compound  symmetry  system  method  surface energy per unit area [J/m²]
monoclinic Ba$_{2}$CeTlZn$_{2}$P$_{2}$S$_{11}$  P2$_{1}$/c  (001) facet  ML-r2SCAN+rVV10  0.48
monoclinic C$_{16}$H$_{10}$CrO$_{6}$S  P2$_{1}$/m  (011) facet  ML-r2SCAN+U+rVV10  0.13
orthorhombic MnPd$_{2}$Au$_{5}$  Pbam  (010) facet  ML-r2SCAN meta-GGA  1.28
monoclinic Fe$_{2}$VSe$_{3}$  P2$_{1}$/m  (101) facet  ML-r2SCAN+rVV10  0.26